1. CuCd(SeO4)2 (P2_1/c, No. 14): ML-r²SCAN minimum lattice thermal conductivity 0.89 W/(m K)
2. BaCa2MgAg4 (R-3m, No. 166): ML-r²SCAN (remark: probably metallic, and in good metals electrons carry most of the heat) minimum lattice thermal conductivity 0.335 W/(m K)
3. CrFe2C (Pnma, No. 62): ML-r²SCAN (remark: probably metallic, and in good metals electrons carry most of the heat) minimum lattice thermal conductivity 1.69 W/(m K)
4. Nb3Ni8Ir (R3m, No. 160): ML-r²SCAN (remark: probably metallic, and in good metals electrons carry most of the heat) minimum lattice thermal conductivity 1.33 W/(m K)
5. Zn2BiSe3O3 (P-31m): ML-r2SCAN+U (remark: probably metallic, and in good metals electrons carry most of the heat) minimum lattice thermal conductivity 0.634 W/(m K)
6. Sr8Zn12Ag10Mo5 (R-3m, No. 166): ML-r²SCAN (remark: probably metallic, and in good metals electrons carry most of the heat) minimum lattice thermal conductivity 0.543 W/(m K)
7. La2Au5Zn5 (Pmmm, No. 47): ML-r²SCAN (remark: probably metallic, and in good metals electrons carry most of the heat) minimum lattice thermal conductivity 0.560 W/(m K)
8. PbTiO4 (P-1, No. 2): ML-r²SCAN minimum lattice thermal conductivity 1.17 W/(m K)
9. La2RhGaPa6 (P4mm, No. 99): ML-r²SCAN (remark: probably metallic, and in good metals electrons carry most of the heat) minimum lattice thermal conductivity 0.434 W/(m K)
10. Pd9MnF2 (P4/mmm): ML-r²SCAN (remark: probably metallic, and in good metals electrons carry most of the heat) minimum lattice thermal conductivity 0.792 W/(m K)
11. Ti2Hf4GaTa (P-3m1, No. 164): ML-r²SCAN (remark: probably metallic, and in good metals electrons carry most of the heat) minimum lattice thermal conductivity 0.626 W/(m K)
12. Al39ZnCu9Au3 (P-3m1): ML-r²SCAN (remark: probably metallic, and in good metals electrons carry most of the heat) minimum lattice thermal conductivity 1.10 W/(m K)